# Approximate values from a learned model for real and hypothetical materials (not simulated directly)

Formula; Symmetry; Theory; Refractive index n in the crystallographic c direction at λ = 589 nm
Cs2SnSe2; Cmc21, No. 36; ML-r²SCAN+rVV10 shifted to the HSE06 gap; 2.57
Ga2GeTe4; Cccm; ML-r²SCAN shifted to the HSE06 gap; 5.03
ordered Sr0.5Ca0.5MnO3; C2, No. 5; ML-r²SCAN+U shifted to the HSE06 gap; 2.71
ZnInAlTe4; I-4; ML-r²SCAN+rVV10 shifted to the HSE06 gap; 3.27
Mn2(SiO4)3; R-3, No. 148; ML-r²SCAN+U shifted to the HSE06 gap; 2.00
Rb3Sc2F9; P63/mmc, No. 194; ML-r²SCAN shifted to the HSE06 gap; 1.45
C18H48GeCr4; R3, No. 146; ML-r²SCAN+rVV10 shifted to the HSE06 gap; 1.83
Cs2Sc3PaF16; C2/c, No. 15; ML-r²SCAN shifted to the HSE06 gap; 1.51
CsPa2PbS4Cl5; P-1, No. 2; ML-r²SCAN+rVV10 shifted to the HSE06 gap; 2.21
CeGdH2Br4; P-6m2, No. 187; ML-r²SCAN+rVV10 shifted to the HSE06 gap; 1.89
Cs6Sr2Zr3I12Cl12; P-1, No. 2; ML-r²SCAN+rVV10 shifted to the HSE06 gap; 2.04
Y2GeAt2; P-3m1, No. 164; ML-r²SCAN shifted to the HSE06 gap+SOC; 3.26
ScFeO3; Pnma, No. 62; ML-r²SCAN+U shifted to the HSE06 gap; 2.34
CaHf2V2HgP2O16; P-1; ML-r²SCAN shifted to the HSE06 gap; 1.96
SrCa3S4; Cmmm; ML-r²SCAN shifted to the HSE06 gap+SOC; 2.20
Ba3Sn2O7; I4/mmm, No. 139; ML-r²SCAN shifted to the HSE06 gap; 2.01
Cs4Te3Si4O17; Cm, No. 8; ML-r²SCAN+U shifted to the HSE06 gap; 1.77
LiTl2Cr3F12; R-3m, No. 166; ML-r²SCAN+U shifted to the HSE06 gap; 1.63
Ra4Lu2In4O13; Ima2, No. 46; ML-r²SCAN shifted to the HSE06 gap; 2.04
Fr2SrFeS3O8; R-3, No. 148; ML-r²SCAN shifted to the HSE06 gap; 1.75
Ac2ThN2Te2; I4/mmm; ML-r²SCAN shifted to the HSE06 gap; 3.00
Cs2MoSe4; Pnma, No. 62; ML-r²SCAN+rVV10 shifted to the HSE06 gap; 3.06
Fr2ZrTl9H3Br12; Cm, No. 8; ML-r²SCAN shifted to the HSE06 gap+SOC; 2.23
ThSnCl6; P-31c, No. 163; ML-r²SCAN+rVV10 shifted to the HSE06 gap; 2.00